These calculated values have been blurred a little, so none is exact

According to approximate HSE06 hybrid DFT, the H_i–Mg_Sc center in cubic Sc2O3 has an Eb ((Mg_Sc-H_i)[1+] from Mg_Sc[0] + H_i[1+], energy cost of separating the pair) of 0.4 eV.